Estimates for ideal, clean interfaces

surrogate r²SCAN+rVV10 predicts that cubic CaS(100) with an orthorhombic K<sub>2</sub>PtS<sub>2</sub>(001) overlayer has a separation work of 0.27 J/m². surrogate r²SCAN+rVV10 gives trigonal Ho<sub>2</sub>O<sub>2</sub>Se(01-11) with a cubic Sr<sub>3</sub>SnO(100) overlayer (remark: this method failed a lab check: work of separation) a separation work of 1.44 J/m². surrogate r²SCAN+rVV10 predicts that orthorhombic TiSi(001) with a cubic PrCd(110) overlayer has a separation work of 2.18 J/m². surrogate r²SCAN+rVV10 gives P6/mmm CoSn(20-21) on I4/mcm Ir3Si(101) a separation work of 3.56 J/m². surrogate r²SCAN+rVV10 predicts that rhombohedral CaPtF<sub>6</sub>(01-12) with a cubic Co<sub>2</sub>FeAl(110) overlayer (remark: this method failed a lab check: work of separation) has a separation work of 1.11 J/m². surrogate r²SCAN+rVV10 gives orthorhombic ZrO<sub>2</sub>(100) with a cubic Nb<sub>3</sub>Au(100) overlayer (remark: this method failed a lab check: work of separation) a separation work of 2.71 J/m². surrogate r²SCAN+rVV10 gives orthorhombic Zn<sub>2</sub>PN<sub>3</sub>(100) with an orthorhombic Ru<sub>4</sub>Si<sub>3</sub>(001) overlayer (remark: this method failed a lab check: work of separation) a separation work of 1.79 J/m². surrogate r²SCAN+rVV10 predicts that Fm-3m ZrO2(110) on Pm-3m K3AuO(110) has a separation work of 0.72 J/m². surrogate r²SCAN+rVV10 predicts that P-6m2 ZrTe(10-10) on Pm-3n Nb3Au(100) has a separation work of 1.71 J/m². surrogate r²SCAN+rVV10 predicts that orthorhombic RuAs<sub>2</sub>(101) with a hexagonal YCo<sub>5</sub>(11-21) overlayer (remark: this method failed a lab check: work of separation) has a separation work of 3.36 J/m². surrogate r²SCAN+rVV10 predicts that Immm LiC(101) on P-4m2 InGaP2(100) [zincblende (110)] has a separation work of 0.56 J/m². surrogate r²SCAN+rVV10 predicts that rhombohedral CsGeI<sub>3</sub>(11-20) with a tetragonal Mo<sub>3</sub>B<sub>2</sub>(201) overlayer (remark: this method failed a lab check: work of separation) has a separation work of 1.51 J/m². surrogate r²SCAN+rVV10 gives RuAl(110) on TiO2-ended BaTiO<sub>3</sub>(001) (remark: this method failed a lab check: a work of adhesion's change between two substrates) an ideal work of separation (W<sub>sep</sub>) of 1.99 J/m². surrogate r²SCAN+rVV10 gives cubic BAs(111)B with a cubic Pb(111) overlayer (remark: this method failed a lab check: work of separation) a separation work of 1.16 J/m². surrogate r²SCAN+rVV10 gives orthorhombic BeO<sub>2</sub>H<sub>2</sub>(011) with a cubic VN(100) overlayer (remark: this method failed a lab check: work of separation) a separation work of 0.5 J/m². surrogate r²SCAN+rVV10 predicts that hexagonal Ru(10-11) with an orthorhombic IrSi(101) overlayer has a separation work of 4.76 J/m². surrogate r²SCAN+rVV10 gives orthorhombic MgB<sub>4</sub>(100) with a hexagonal WSe<sub>2</sub>(0001) overlayer a separation work of 0.45 J/m². surrogate r²SCAN+rVV10 gives trigonal MgCl<sub>2</sub>(0001) with an orthorhombic Ti<sub>6</sub>Ge<sub>5</sub>(011) overlayer (remark: this method failed a lab check: work of separation) a separation work of 0.22 J/m². surrogate r²SCAN+rVV10 predicts that Cmc21 SrBi2Ta2O9(100) on Fm-3m CdO(100) has a separation work of 1.54 J/m². surrogate r²SCAN+rVV10 predicts that rhombohedral Ba<sub>3</sub>As<sub>2</sub>O<sub>8</sub>(0001) with a hexagonal CuS(0001) overlayer (remark: this method failed a lab check: work of separation) has a separation work of 0.55 J/m². surrogate r²SCAN+rVV10 gives hexagonal Dy(10-11) with a hexagonal Sr(10-11) overlayer a separation work of 1.16 J/m². surrogate r²SCAN+rVV10 gives hexagonal ZrNi<sub>3</sub>(10-11) with a hexagonal Tb(0001) overlayer a separation work of 4.03 J/m². surrogate r²SCAN+rVV10 gives hexagonal Ti(10-11) with an orthorhombic Pd<sub>2</sub>B(101) overlayer a separation work of 4.42 J/m². surrogate r²SCAN+rVV10 predicts that cubic Nb<sub>3</sub>Au(111) with a tetragonal MoO<sub>2</sub>(100) overlayer has a separation work of 3.16 J/m². surrogate r²SCAN+rVV10 gives Fm-3m PbTe(100) on Pm-3m CsPbF3(100) a separation work of 0.41 J/m². surrogate r²SCAN+rVV10 predicts that cubic Pd<sub>13</sub>Te<sub>3</sub>(111) with a trigonal Ta<sub>2</sub>N(0001) overlayer has a separation work of 4.6 J/m². surrogate r²SCAN+rVV10 predicts that tetragonal HfSiO<sub>4</sub>(101) with a cubic TbMg(110) overlayer (remark: this method failed a lab check: work of separation) has a separation work of 1.89 J/m². surrogate r²SCAN+rVV10 predicts that hexagonal Ta<sub>3</sub>AlC<sub>2</sub>(0001) with an orthorhombic TiGe<sub>2</sub>(111) overlayer has a separation work of 3.78 J/m². surrogate r²SCAN+rVV10 predicts that Bi(0001) on OsO2(101) (rutile structure) (remark: this method has passed no lab check, and failed one on pairs that react) has an ideal work of separation (W<sub>sep</sub>) of 0.92 J/m². surrogate r²SCAN+rVV10 gives Fm-3m Cu(100) on Pnma ThSe2(100) (remark: this method failed a lab check: work of separation) a separation work of 1.08 J/m². surrogate r²SCAN+rVV10 predicts that cubic Th<sub>3</sub>P<sub>4</sub>(110) with a cubic Ag(110) overlayer (remark: this method failed a lab check: work of separation) has a separation work of 1.52 J/m². surrogate r²SCAN+rVV10 gives I-42d MgSiAs2(101) on I-4 ZnIn2Te4(100) a separation work of 0.75 J/m².